Estimated by a model fitted to DFT

[ML-estimated r²SCAN+rVV10] Bi3Se4(0001) on a hexagonal NbN(10-10) substrate: work of separation = 0.35 J/m²
[ML-estimated r²SCAN+rVV10] Pt6Si5(001) on a Co2Al9(011) substrate: work of separation = 3.73 J/m²
[ML-estimated r²SCAN+rVV10] P63/mmc Ru2B3(10-10) on F-43m YNiSb(110) (remark: this method failed a lab check: work of separation): work of separation = 2.8 J/m²
[ML-estimated r²SCAN+rVV10] Re(0001) on a Nb3Ge(111) substrate: work of separation = 4.16 J/m²
[ML-estimated r²SCAN+rVV10] Ti(10-11) on a Ca2SnO4(010) substrate (remark: this method failed a lab check: work of separation): work of separation = 4.97 J/m²
[ML-estimated r²SCAN+rVV10] TiSi2(010) (Cmcm) on a ThNi2(10-11) substrate: work of separation = 3.69 J/m²
[ML-estimated r²SCAN+rVV10] BeO(11-20) on a MgV2O6(001) substrate: work of separation = 1.21 J/m²
[ML-estimated r²SCAN+rVV10] CdUO4(010) on a zinc-blende BN(110) substrate: work of separation = 1.36 J/m²
[ML-estimated r²SCAN+rVV10] TiAl(101)/PbWO4(001) (scheelite type) (remark: this method failed a lab check: a work of adhesion's change between two substrates): work of separation = 1.77 J/m²
[ML-estimated r²SCAN+rVV10] YPd3(100) on a ZnTe(100) substrate (remark: this method failed a lab check: work of separation): work of separation = 1.57 J/m²
[ML-estimated r²SCAN+rVV10] Pm-3m CoGa(110) on F-43m SiGe(110) (remark: this method failed a lab check: work of separation): work of separation = 2.48 J/m²
[ML-estimated r²SCAN+rVV10] Tc(10-11) on a SrPd5(10-10) substrate: work of separation = 4.19 J/m²
[ML-estimated r²SCAN+rVV10] Hf3Te2(001) on an IrGe(011) substrate: work of separation = 0.64 J/m²
[ML-estimated r²SCAN+rVV10] Cu(100) on a CoPt(100) substrate: work of separation = 3.46 J/m²
[ML-estimated r²SCAN+rVV10] ZrGe2(010) on a VB(010) substrate: work of separation = 4.16 J/m²
[ML-estimated r²SCAN+rVV10] W2B(211) on a LaH2(110) substrate: work of separation = 2.03 J/m²
[ML-estimated r²SCAN+rVV10] TaAs(001) on a Hf(10-10) substrate: work of separation = 4.43 J/m²
[ML-estimated r²SCAN+rVV10] NbSe2(0001) on a LiI(100) substrate (remark: this method failed a lab check: work of separation): work of separation = 0.25 J/m²
[ML-estimated r²SCAN+rVV10] PdSb2(110) on a HfB2(10-11) substrate: work of separation = 2.46 J/m²
[ML-estimated r²SCAN+rVV10] Pt(001)/IrSi(011) (MnP type) (remark: this method has passed no lab check, and failed one on pairs that react): work of separation = 3.98 J/m²
[ML-estimated r²SCAN+rVV10] Cu3Au(111) on a PbSe(111) substrate (remark: this method failed a lab check: work of separation): work of separation = 0.74 J/m²
[ML-estimated r²SCAN+rVV10] Ni(001)/Pd2Si(0001) (Fe2P type) (remark: this method has passed no lab check, and failed one on pairs that react): work of separation = 3.52 J/m²
[ML-estimated r²SCAN+rVV10] YbIn(111) on a TaRu(101) substrate: work of separation = 2.96 J/m²
[ML-estimated r²SCAN+rVV10] Ba2ZnO3(001) on a Sr3As4(110) substrate: work of separation = 1.2 J/m²